crystal & symmetry & theory & ω$_p$,max [eV] \\
\hline
Sr$_2$CaAg$_2$ intermetallic & P4/mbm, no. 127 & ML-DFT-r2SCAN & 3.2 \\
InAl8 & I4/mmm & ML-DFT-r2SCAN & 10.0 \\